- In0.125Ga0.875N/Al0.9375Ga0.0625N on GaN(10−10): ML-HSE06 + SOC (remark: this method failed a lab check) valence band offset of In₀.₁₂₅Ga₀.₈₇₅N with respect to Al₀.₉₃₇₅Ga₀.₀₆₂₅N 0.70 eV
- a-GaGeTe (atomic ratio Ga:Ge:Te = 7:11:82): ML-r²SCAN+D3 (remark: a learned potential made the glass) E_form 0.03 eV per atom
- monolayer PdSe₂ in contact with Ti₃C₂Cl₂: ML-r²SCAN+rVV10 rigid work of separation 0.21 J/m2
- PbHf₀.₂₅Ti₀.₇₅O₃/CaTiO₃ heterojunction, strained to SrTiO₃ (001): an ML model of a dielectric-dependent hybrid + SOC (remark: this method failed a lab check) conduction band offset of CaTiO₃ with respect to PbHf₀.₂₅Ti₀.₇₅O₃ 0.32 eV
- La3Pt7B2 (space group R-3m): ML-r2SCAN incompressibility 162 GPa
- Nb2InN (space group P63/mmc), (10-12) surface: ML-r²SCAN+rVV10 vacuum work function 3.82 eV
- Al₃Au on top of HfSiO₄: ML-r2SCAN (remark: a learned potential made the glass; this method failed a lab check) effective workfunction Φ_eff 3.91 eV
- ScGe(111) on a cubic SrZrO₃(110) substrate: ML-r²SCAN+rVV10 (remark: this method failed a lab check) work per unit area to separate the interface into two free surfaces 1.53 J/m2
- AlSb/InAsP (P content 93.75%) heterojunction, strained to InP (001): ML-HSE06 + SOC (remark: this method failed a lab check) conduction band offset of InAs₀.₀₆₂₅P₀.₉₃₇₅ with respect to AlSb -0.60 eV
- Mg₃₂C₁₅Sb (space group Im-3m): ML-r2SCAN E_form 0.10 eV per atom
- Mg3N (space group R-3c), (01-12) surface: ML-r2SCAN surface energy σ 0.82 J/m2
- hafnium in copper at 500 K: ML-r2SCAN grain-boundary segregation free energy ΔG_seg -0.86 eV
- CeZr2PN2 (space group C2/m): ML-PBEsol incompressibility 169 GPa
- Ni₂P/diamond(110) interface: ML-r²SCAN with HSE06 band edges (remark: this method failed a lab check) n-type Schottky barrier 4.33 eV
- amorphous Sc36Ti30Si22La12 oxynitride with 11% N: ML-r2SCAN (remark: a learned potential made the glass) E_form -3.07 eV per atom
- ScB₂/SiGe(100) interface: ML-r²SCAN with HSE06 band edges (remark: this method failed a lab check) n-type Schottky barrier 0.48 eV